Neural-network predictions for possibly hypothetical materials (not first-principles results)

Calculations on HfTi2Mo3Rh3 (space group Cmcm, #63) with ML-DFT (r2SCAN) yield a plasma energy of 3.46 eV.
Calculations on cerium scandate (space group Pnma, #62) with ML-r²SCAN+U yield a conduction-band effective mass of 12.4 m₀.
With ML-DFT (r2SCAN), we obtain for a neutral vacant Te site in La2GeTe (space group R-3m, #166) (Te-rich growth conditions) an E_f of 4.27 eV.
With ML-hybrid DFT (HSE06), we obtain for ZnAl2SiAs4 (space group I-42m) a predicted E_g of 1.96 eV.
With ML-DFT (r2SCAN), we obtain for aluminium antimonate (space group Pbam, #55) a r2SCAN electronic dielectric constant of 3.74.
Calculations on the (10-11) surface of Rh3Ge2Se6 (space group R-3) with ML-RPBE yield a RPBE adsorption energy of N of 1.43 eV.
With ML-DFT (r2SCAN), we obtain for NbGa3 on Ge(001) an interface energy per unit area of 1.09 J/m².
With ML-DFT (r2SCAN), we obtain for Hf3N2 (space group P21) a predicted E_g of 0.00 eV.